# Neural-network predictions for known or invented materials

LaBiRuO5 (space group P2/m), (11-3)-oriented surface by ML-r²SCAN+rVV10 => predicted energy gap at the surface 0.39 eV
Ca2NbWN5 (space group Cmc21), (100) surface by ML-r²SCAN => predicted energy gap at the surface 1.82 eV
BaSnAs2 (space group I-42d), (102)-oriented surface by ML-r²SCAN => predicted energy gap at the surface 0.43 eV
BaSe2 (space group I4/mcm), (112)-oriented surface by ML-r²SCAN+rVV10 => predicted energy gap at the surface 1.12 eV